Machine-learning estimates, not calculations

Compound  Method  Ideal work of separation [J/m2]
NbP(103) [I41md] on a V(110) [Im-3m] substrate  estimated r2SCAN+rVV10  4.62